Rough figures, taken from calculations and perturbed at random.

The approximate r2SCAN number for the maximum saddle-point energy of jumps in which the solute moves of Sn migration by the vacancy mechanism in GaN (P63mc, wurtzite, on Ga's site, paired with a vacancy of Ga, charge -2) is about 0.90 eV.
For vanadium migration by the vacancy mechanism in Ru (P63/mmc, hcp, on Ru's site, paired with a vacancy of Ru), the maximum saddle-point energy of jumps in which the solute moves at the approximate r2SCAN level of theory is 1.18 eV.
Here the maximum saddle-point energy of jumps in which the solute moves for F migration by the vacancy mechanism in LiTaO3 (R3c, rhombohedral, on O's site, paired with a vacancy of O, charge +3) (remark: The guest and the vacancy have formal charges of one sign, so they may repel, and be kept together only by the definition) is given by approximate r2SCAN as 1.1 eV.
For a system consisting of the Mg–vacancy pair moving on the Co sublattice in fluorite-type cobalt disilicide, the approximate r2SCAN maximum saddle-point energy of jumps in which the solute moves is about 2.54 eV.
If you need the maximum saddle-point energy of jumps in which the solute moves for the Sc–vacancy pair moving on the Ti sublattice in rutile titanium dioxide (q=-5) (remark: The guest and the vacancy have formal charges of one sign, so they may repel, and be kept together only by the definition), approximate r2SCAN gives about 1.4 eV.
Density functional theory with approximate r2SCAN puts the maximum saddle-point energy of jumps in which the solute moves for the Ga–vacancy pair moving on the Be sublattice in wurtzite beryllium oxide (q=-1) at 1.00 eV.
Checked the approximate r2SCAN maximum saddle-point energy of jumps in which the solute moves for the S–vacancy pair moving on the Se sublattice in zinc-blende ZnSe (q=+2) and got about 2.43 eV.
At the approximate r2SCAN level, the maximum saddle-point energy of jumps in which the solute moves for the Cl–vacancy pair moving on the S sublattice in zinc-blende ZnS (q=+3) (remark: The guest and the vacancy have formal charges of one sign, so they may repel, and be kept together only by the definition) is 0.3 eV.
The entry for the Re–vacancy pair moving on the Ni sublattice in fcc nickel records the approximate r2SCAN maximum saddle-point energy of jumps in which the solute moves as about 1.6 eV.
In the case of the Ga–vacancy pair moving on the Ta sublattice in rock-salt tantalum carbide (remark: The lowest form has the vacancy as far from the guest as the definition allows, so they may repel, and be kept together only by the definition), the maximum saddle-point energy of jumps in which the solute moves from approximate r2SCAN is 0.63 eV.
The approximate HSE06 prediction for the maximum saddle-point energy of jumps in which the solute moves of the N–vacancy pair moving on the O sublattice in tetragonal tin monoxide (q=+1) is about 1.41 eV.
